# Surrogate-model predictions for possibly hypothetical materials (not first-principles results)

InGaAs (18.75% In)/Al0.5Ga0.5As0.5P0.5 on In0.125Al0.875As(001) by ML-HSE06 + spin-orbit coupling (remark: this method failed a lab check) -> hole barrier from the first layer into the second 0.4 eV
Sr4Y2TaV (#12) by ML-DFT (r2SCAN) -> energy of formation 0.2 eV per atom
AsCl2 (Pnma), (001) surface by ML-r2SCAN+rVV10 -> ionization potential 6.5 eV
PtBi2 on ZnO(10-10) by ML-DFT (r2SCAN) -> interface energy 1.2 J/m²